Q: What does ML-DFT-HSE06 give for Ga2ZnSe4 in Fd-3m, No. 227?
A: The electronic part of the relative permittivity (ε_el) is 8.3.

Task: estimate the ML-r²SCAN+rVV10 result for amorphous Ga72La14P14 oxide (remark: a learned potential made the glass).
Answer: formation energy E_f -2.37 eV atom⁻¹

Q: What does ML-DFT-HSE06 give for the Nb2CuO6(111) surface in P4_2/mnm, No. 136 (from the bulk band edges)?
A: The ionization energy is 8.00 eV.

Q: What does ML-HSE06 + SOC give for the junction between Cd0.9375Mg0.0625S0.5625Te0.4375 and HgZnTe (50% Hg) (substrate: Cd0.3125Mg0.6875Se0.5Te0.5(001)) (remark: this method failed a lab check)?
A: The valence band step from Hg0.5Zn0.5Te to Cd0.9375Mg0.0625S0.5625Te0.4375 is -0.69 eV.

Q: What does ML-DFT-r2SCAN give for a-SiO2/(Mg,Sc)O_x/a-HfO2 (Mg:Sc = 50:50 in the interlayer) (remark: a learned potential made the glass; this method failed a lab check; the HfO2 is largely crystalline)?
A: The change in threshold voltage is -0.256 V.

Q: What does ML-r²SCAN with HSE06 band edges give for a Te vacancy (V(Te)) in MgCa4Te5 in P-3, No. 147 (at the chemical potential limit most favorable to the defect) (remark: further charges may be stable)?
A: The formation energy with the Fermi level at midgap is 1.25 eV.

Q: What does ML-r²SCAN+U give for Sc4Sr3Ba3O12 in R-3c, No. 167?
A: The bulk modulus B is 107 GPa.

Q: What does ML-DFT-r2SCAN give for Si (111) with a RuSb overlayer?
A: The interfacial energy is -0.17 J m-2.

Q: What does ML-r²SCAN with HSE06 band edges give for a vanadium-on-K antisite in VMgKO4 in R-3, No. 148 (at the chemical potential limit most favorable to the defect) (remark: further charges may be stable)?
A: The formation energy with the Fermi level at midgap is 1.47 eV.

Task: estimate the ML-r²SCAN+rVV10 result for the GaZnAsO(11-20) surface in R3m, No. 160.
Answer: surface energy per unit area 0.70 J m-2

Task: estimate the ML-r²SCAN with HSE06 band edges result for interstitial O in Sr3InCrO6 in R-3c (remark: further charges may be stable).
Answer: E(0/-) - E_VBM 2.28 eV

Q: What does ML-r²SCAN+rVV10 give for amorphous tellurium zinc oxide (Zn/(Te+Zn) = 0.33) (remark: a learned potential made the glass)?
A: The gravimetric density is 5.51 g/cc.